These calculated values have been blurred a little, so none is exact

[approximate HSE] monoclinic hafnium oxide (P21/c), F(O)-N(O) associate (remark: F_O–N_O(+6) may not be converged): (+6/+5) transition level above the valence band = 0.52 eV